Calculated results with some random noise added

BN, mobile interstitial P with charge +1, hexagonal, unpaired electrons: 2 by approximate r2SCAN → migration barrier (within the (0 0 1) plane) 0.23 eV